1. monolayer Bi2Te3 on ZrSiS: ML-r2SCAN+rVV10 unrelaxed work of adhesion 0.3 J/m²